Surrogate-model predictions:

According to ML-r2SCAN+rVV10, a film of Zn2PN3 (100) on BaMoO4 (101) (remark: this method failed a lab check) has a work of separation of 0.73 J m⁻².
According to ML-r2SCAN, a neutral Se vacancy in NaTi2TeSe2 in P63/mmc (Se-rich) has a defect formation energy of 3.93 eV.
According to ML-r2SCAN, InGa3N2 in P-4b2 has a shear modulus G of 52 GPa.
According to ML-r2SCAN+rVV10, bilayer VSe2Br2 (remark: this method failed a lab check) has a work of separation of 0.229 J m⁻².
According to ML-r2SCAN+rVV10, a film of AuSn4 (010) on Si (111) (remark: this method failed a lab check) has a work of separation of 1.85 J m⁻².
According to ML-HSE06, the (010) surface of YNbO4 in C2/c (from the bulk band edges) has an ionization potential (IP) of 8.45 eV.
At the ML-HSE06 level, Lu2O3(001) surface in P-1 (from the bulk band edges) shows an ionization potential (IP) of 6.68 eV.
According to ML-r2SCAN, Nb6RuIr in Pm-3 has a compression modulus of 227 GPa.
According to ML-r2SCAN+rVV10 with HSE06 band edges, monolayer phosphorene on Pt(111) (remark: this method failed a lab check) has an n-type SBH of 0.37 eV.
According to ML-r2SCAN+rVV10, CuSeO4 in C2/m (remark: without LO-TO splitting) has a highest optical phonon frequency at Γ of 903 cm-1.
According to an ML model of the study of a defect (r2SCAN, against HSE06's band edges, with one trapped carrier's self-interaction removed), aluminum at the zinc position (Al_Zn) in CdZn4Se4S in Imm2 (remark: further charges may be stable) has a formation energy of the defect with the Fermi level at mid-gap, under growth conditions that favour it of -0.29 eV.
At the ML-r2SCAN+rVV10 level, a film of MoB (001) on CuBS2 (110) (remark: this method failed a lab check) shows a work of separation of 1.30 J m⁻².